Surrogate-model predictions

| crystal | functional | remark | W_sep [J m⁻²] |
|---|---|---|---|
| Pm-3m TmAu(110) on top of Pm-3m CuAu3(110) | ML-predicted r2SCAN+rVV10 | - | 2.99 |
| Be(0001) on TiAl-terminated antiperovskite-structured Ti3AlN(001) | ML-predicted r2SCAN+rVV10 | this method has passed no lab check, and failed one on pairs that react | 2.88 |
| R-3 Pd20Te7(11-20) on top of P4/mmm MnIr(110) | ML-predicted r2SCAN+rVV10 | - | 3.4 |
| P-3m1 Co2AlSi2(11-20) on top of R-3m Ba3As2O8(01-12) | ML-predicted r2SCAN+rVV10 | this method failed a lab check: work of separation | 0.78 |
| I4/mcm Hf2Si(101) on Pm-3m YZn(110) | ML-predicted r2SCAN+rVV10 | - | 2.69 |
| Cmcm Zr3AlN(010) on top of R-3m Ti8C5(01-12) | ML-predicted r2SCAN+rVV10 | - | 3.05 |
| Pm-3m BaMoO3(110) on top of P4mm BaTiO3(100) | ML-predicted r2SCAN+rVV10 | this method failed a lab check: work of separation | 1.61 |
| P-4m2 InGaP2(100) [zincblende (110)] on top of F-43m InP(110) | ML-predicted r2SCAN+rVV10 | - | 1.78 |
| P2_12_12 Pd7Se4(110) on top of P6_3/mmc Ti2GaC(0001) | ML-predicted r2SCAN+rVV10 | - | 4.34 |
| I4/mcm CuAl2(101) on top of Pmmn Ag3Sn(100) | ML-predicted r2SCAN+rVV10 | - | 1.87 |
| P2_1/m NbSe3(001) on top of P4_132 Nb3Al2C(110) | ML-predicted r2SCAN+rVV10 | - | 2.2 |
| Cmcm HfGe2(010) on top of F-43m ScNiSb(100) | ML-predicted r2SCAN+rVV10 | this method failed a lab check: work of separation | 2.44 |
| Im-3m Cr(110) on top of P4mm BaTiO3(210) | ML-predicted r2SCAN+rVV10 | this method failed a lab check: work of separation | 2.17 |
| P4_12_12 Ti5Si4(001) on top of I-42m V3S(110) | ML-predicted r2SCAN+rVV10 | - | 3.25 |
| P6_222 NbGe2(10-10) on top of Pm-3m LaSn3(100) | ML-predicted r2SCAN+rVV10 | - | 2.05 |
| C2/c CaAl4O7(110) on top of C2/c YNbO4(010) | ML-predicted r2SCAN+rVV10 | - | 1.52 |
| P6_3/mmc Ru(10-11) on top of Pm-3m SrMg(100) | ML-predicted r2SCAN+rVV10 | - | 2.89 |
| R-3c Zr3O(10-11) on top of P2_1/m Ir4Si5(001) | ML-predicted r2SCAN+rVV10 | - | 3.93 |
| Pnma Sr2Si(001) on Pmc21 AlGaN2(010) [wurtzite (10-10)] | ML-predicted r2SCAN+rVV10 | - | 1.46 |
| P4/nmm BaZrN2(001) on P63/mmc MoTe2(0001) | ML-predicted r2SCAN+rVV10 | - | 0.5 |
| Fm-3m Pt(100) on I41/a CaZnF4(001) | ML-predicted r2SCAN+rVV10 | this method failed a lab check: work of separation | 0.54 |
| I-42m V3S(101) on top of Pm-3m HoHg(111) | ML-predicted r2SCAN+rVV10 | - | 2.76 |
| I-4 InPS4(100) on top of Ibam SiSe2(110) | ML-predicted r2SCAN+rVV10 | - | 0.16 |
| Fm-3m Co2FeSi(100) on top of Pm-3m AuZn(100) | ML-predicted r2SCAN+rVV10 | - | 3.44 |
| P4/nmm SmSF(001) on top of Fd-3m ZnGa2O4(110) | ML-predicted r2SCAN+rVV10 | - | 0.94 |
| Fm-3m LaS(100) on top of Fm-3m Al(110) | ML-predicted r2SCAN+rVV10 | - | 1.28 |
| C2/c Ta6S(100) on top of P2/c ScNbO4(110) | ML-predicted r2SCAN+rVV10 | this method failed a lab check: work of separation | 2.06 |
| Im-3m Cs(110) on Pnma Co2Si(101) | ML-predicted r2SCAN+rVV10 | - | 1.12 |
| P6_3/mmc Ti2AlN(0001) on top of Pnnm Pd2B(110) | ML-predicted r2SCAN+rVV10 | - | 4.07 |
| Pnma NiGe(001) on top of P-31m SrSb2O6(10-12) | ML-predicted r2SCAN+rVV10 | this method failed a lab check: work of separation | 1.74 |
| Pmmn Cu3Al(001) on Pnma SrCaSn(001) | ML-predicted r2SCAN+rVV10 | this method failed a lab check: work of separation | 1.72 |
| P6_3mc MoN(11-20) on top of R-3c Ti2O3(01-12) | ML-predicted r2SCAN+rVV10 | - | 3.24 |